Q: What does ML-r2SCAN and r2SCAN+rVV10 give for Ra$_2$Sr$_2$BiSbO in I4mm, tetragonal?
A: The static k value is 21.3.

Q: What does ML-r2SCAN+U give for Rb$_2$ZnPu$_3$O$_{12}$ in P-1, triclinic?
A: The average electron effective mass is 7.0 mₑ.

Task: estimate the ML-r2SCAN meta-GGA result for Y3MgPt2GaSn2 in P-3m1.
Answer: formation energy -1.00 eV atom⁻¹

Q: What does ML-r2SCAN meta-GGA give for DyNiSn in Pnma, orthorhombic?
A: The formation energy is -0.71 eV atom⁻¹.

Task: estimate the ML-r2SCAN+rVV10 result for melt-quenched amorphous Al-Si-B-O-N (cation ratio Al:Si:B = 72:24:4, N/(N+O) = 0.33) (remark: a learned potential made the glass).
Answer: E 171 GPa

Q: What does ML-r2SCAN meta-GGA give for BaIrPdSe2O11 in P21?
A: The electronic dielectric constant is 5.17.

Q: What does ML-RPBE give for CoLi$_3$Sn$_4$ (001) in P2$_1$/m, monoclinic?
A: The ΔE_H (RPBE) is 0.13 eV.

Task: estimate the ML-r2SCAN with HSE06 band edges result for a NiP/AlN(000-1) stack (remark: this method failed a lab check).
Answer: Schottky barrier to the conduction band 2.12 eV

Task: estimate the ML-r2SCAN+rVV10 result for Co$_3$Be$_2$P$_2$ (0001) in R-3, rhombohedral.
Answer: work function 4.75 eV

Task: estimate the ML-r2SCAN meta-GGA result for Mg$_3$B$_2$ in P4/mbm, tetragonal.
Answer: ħω_p 5.43 eV

Q: What does ML-r2SCAN+rVV10 give for melt-quenched amorphous Si-Mg-O-N (cation ratio Si:Mg = 94:6, N/(N+O) = 0.41) (remark: a learned potential made the glass)?
A: The E$_{form}$ is -2.08 eV atom⁻¹.

Task: estimate the ML-r2SCAN+rVV10 result for Tl2PbHgO2 in P21/m.
Answer: shear modulus μ 9.3 GPa

Q: What does ML-r2SCAN meta-GGA give for a single Ag ↔ Al site swap in silver thioaluminate in I-42d, tetragonal (charge: 0)?
A: The formation energy of a close antisite pair is 2.10 eV.

Task: estimate the ML-HSE06+SOC result for the interface of Hg$_{0.0625}$Zn$_{0.9375}$S$_{0.1875}$Se$_{0.8125}$ with AlGaAs (56.25% Al) (substrate: Ge(110)) (remark: this method failed a lab check).
Answer: valence band offset ΔE$_v$ (positive if lower in Al$_{0.5625}$Ga$_{0.4375}$As) -0.71 eV

Task: estimate the ML-r2SCAN meta-GGA result for Cs2Pt3Se4 in Fddd.
Answer: shear modulus μ 9.1 GPa

Task: estimate the ML-HSE06+SOC result for Zn0.3125Cd0.6875Se/Zn0.5Mg0.5Se on ZnS0.4375Te0.5625(001) (remark: this method failed a lab check).
Answer: conduction band offset ΔE$_c$ (positive if lower in Zn$_{0.3125}$Cd$_{0.6875}$Se) 0.83 eV

Task: estimate the ML-DD-RSH-CAM result for substitutional chlorine on the oxygen site in YBO$_2$Se in Cmc2$_1$, orthorhombic (remark: further charges may be stable).
Answer: (−/0) defect level above the top of the valence band 3.34 eV

Q: What does ML-r2SCAN+rVV10 give for 1L PtSe$_2$/HfTe$_2$?
A: The unrelaxed interfacial cleavage energy is 0.25 J/m².

Q: What does ML-r2SCAN+rVV10 give for Ti(0001) on SrHfO$_3$(010) (remark: this method failed a lab check)?
A: The ideal work of separation is 2.29 J/m².

Task: estimate the ML-r2SCAN+rVV10 with HSE06 band edges result for AlSb(110) deposited on ScPO$_4$(110).
Answer: valence band offset ΔE$_v$ (positive if lower in ScPO$_4$) 4.72 eV

Task: estimate the ML-r2SCAN+rVV10 result for Pmn21 AgCd2GaS4(110) on Pnma PtSi(100) (remark: this method failed a lab check).
Answer: ideal work of separation 1.24 J/m²

Q: What does ML-r2SCAN with hybrid band edges give for the a-Ti$_{0.8}$Al$_{0.2}$O$_{1.38}$N$_{0.35}$–1L MoS$_2$ interface (remark: a learned potential made the glass; this method failed a lab check)?
A: The conduction band discontinuity (Ti$_{0.8}$Al$_{0.2}$O$_{1.38}$N$_{0.35}$ relative to MoS$_2$) is 0.48 eV.

Task: estimate the ML-r2SCAN meta-GGA result for SrP$_7$ in P2$_1$/c, monoclinic.
Answer: r2SCAN high-frequency relative permittivity 9.2

Task: estimate the ML-r2SCAN meta-GGA result for crystalline Tc on a-HfSiO$_4$, interfacial oxygen 2 nm⁻² (remark: a learned potential made the glass).
Answer: work of separation with slabs frozen at the interface geometry 1.27 J/m²